Machine-learning estimates for possibly hypothetical materials (not calculations)

silicon hafnium tin oxynitride glass (Si0.61Hf0.2Sn0.19O1.263N0.491) / ML-r2SCAN+rVV10 (remark: a learned potential made the glass) / Young's modulus: 115 GPa
TbFe3Ni3Pd6 (I-4m2, #119) / ML-r²SCAN / formation energy: -0.25 eV/atom
In0.1875Ga0.8125As0.3125Sb0.6875/In0.625Ga0.375Sb on GaSb(001) / ML-HSE06 with spin–orbit coupling (remark: this method failed a lab check) / electron barrier from the first layer into the second: 0.22 eV
magnesium sulfate (I41md, #109), one sulfur and one magnesium atom with their lattice sites swapped, charge: 0 / ML-r²SCAN / energy to exchange two nearby atoms: 5.33 eV
CuTe(001) on a BAsO4(100) substrate / ML-r2SCAN+rVV10 with HSE06 band edges (remark: this method failed a lab check) / electron barrier: 0.59 eV
Al0.5Ga0.5As/Al0.0625Ga0.9375As, pseudomorphic on InP(110) / ML-HSE06 with spin–orbit coupling (remark: this method failed a lab check) / hole barrier from the first layer into the second: -0.24 eV
Ca3Th2PaN6 (C2/m, #12) / ML-r²SCAN / plasma frequency: 2.27 eV
(NH4)2TiI4O13 (P-1) / ML-HSE06 / estimated band gap: 4.12 eV
magnesium aluminate (R-3, #148), migration of the Mg interstitial, ion charge: 2, path: the easiest / ML-HSE06 on a learned potential's paths / migration barrier: 1.08 eV
CsNdP4O12 (P21) / ML-HSE06 (remark: 4f levels left out) / estimated band gap: 7.43 eV
AuV gate on amorphous ZrO2 / ML-r²SCAN (remark: a learned potential made the glass) / unrelaxed work of separation: 2.04 J/m²
Ag6TaNbSe8 (F-43m), (100) surface / ML-r²SCAN / ionization potential: 4.56 eV